Task: estimate the ML-r2SCAN result for a neutral vacancy on the niobium sublattice (VNb) in N2Nb2Os (P4/mnc) (Nb-rich limit).
Answer: ΔM_tot 0.01 μB

Task: estimate the ML-r2SCAN result for Al6Nb2Pt3Ta5Ti4 (P4/mmm).
Answer: spectral width of the indefinite-permittivity range 0.000 eV